Learned estimates of DFT results:

According to ML-r²SCAN+rVV10, amorphous Zr88Mg7Al5 oxide (remark: a learned potential made the glass) has a Young's modulus of 140 GPa. At the ML-r2SCAN meta-GGA level, MgO2 (Pnnm) shows a bulk modulus of 140 GPa.